Estimates, from a fitted model

For each compound: ML-estimated enthalpy of formation from the elements [eV per atom]; ML-estimated Debye temperature [K]
C5.6Cl8.4H8N2Se3 = -0.14 180
Se3Sr = -1.15 220
MgSb2 = -0.27 210
P2C2O4 = -1.15 240
Au5Rh2Cl21 = -0.44 140
Ni0.87Ta0.13O2 = -1.12 460
Cl2H8O4Sr = -1.41 320
YbCsF4 [P-6] = -3.87 240